Surrogate-model predictions

At the estimated r2SCAN+rVV10 level, Fm-3m Co2FeGa(100) on Fm-3m ErSb(100) shows a work of separation of 2.4 J/m².